# Predictions of a model fitted to DFT for known or invented materials (not calculations)

Crystal  Space group  System  Theory  Migration energy barrier [eV]
Ni2BeTiO6  P2_1/m, no. 11  nickel vacancy migration, ion charge: 2, path: the easiest  ML-HSE06 on a learned potential's paths  1.73
SrHfO3  Imma, no. 74  strontium vacancy migration, ion charge: 2, path: the easiest  ML-r²SCAN on a learned potential's paths  3.44
CoNiIr  Pmc21  Co migration by the vacancy mechanism, path: the easiest  ML-r²SCAN on a learned potential's paths  1.30
PtSi2  R-3m  Si migration by the vacancy mechanism, path: the easiest  ML-r²SCAN on a learned potential's paths  0.53
Al4Fe8C2Se7S3  P-31m  Fe migration by the vacancy mechanism, charge: 2, path: the easiest  ML-r²SCAN on a learned potential's paths  1.21
Mn(AsF6)F  Imma, no. 74  manganese vacancy migration, ion charge: 2, path: the easiest  ML-HSE06 on a learned potential's paths  1.29
MgTa4O11  P6_322, no. 182  interstitial magnesium (Mg_i) diffusion, ion charge: 2, path: the easiest  ML-HSE06 on a learned potential's paths  1.53
Ba2Ga3Ge  Fmmm, no. 69  barium vacancy migration, path: the easiest  ML-r²SCAN on a learned potential's paths  1.33
Pr3Si2S8Br  C2/c, no. 15  bromine vacancy migration, ion charge: -1, path: the easiest  ML-HSE06 on a learned potential's paths  1.58
YIn2Si2  P-3m1, no. 164  interstitial indium (In_i) diffusion, path: the easiest  ML-r²SCAN on a learned potential's paths  0.38
MnB  Pnma, no. 62  boron vacancy migration, path: the easiest  ML-r²SCAN on a learned potential's paths  1.08